Estimated by a model fitted to DFT

When F(O)-Y(Mg) in periclase (MgO) is calculated with estimated DFT-HSE06, the binding energy of the complex for E_F = E_v + E_g/2 (positive if bound) is -0.57 eV.
When a defect pair of aluminum replacing yttrium and an interstitial vanadium atom in cubic Y2O3 (#206) is calculated with ML-DFT-HSE06, the binding energy of the complex for Al(Y)^{1+} + vanadium(i)^{3+} -> (Al(Y)–vanadium(i))^{4+} (positive if bound) is 0.35 eV.
When C(Al)-Sn(Al) in corundum (Al2O3) is calculated with surrogate DFT-HSE06, the binding energy of the complex for C(Al)^{1-} + Sn(Al)^{1+} -> (C(Al)–Sn(Al))^{0} (positive if bound) is 1.34 eV.
When C(O)-Ca(Si) in alpha-quartz SiO2 is calculated with ML-DFT-HSE06, the binding energy of the complex for C(O)^{0} + Ca(Si)^{1-} -> (C(O)–Ca(Si))^{1-} (positive if bound) is 2.65 eV.